# Values estimated by a neural network for materials that may not exist (not calculations)

ML-r²SCAN gives Sr2IrIn8 in P4/mmm, No. 123 an interband ε2 (1.25 eV) of 46.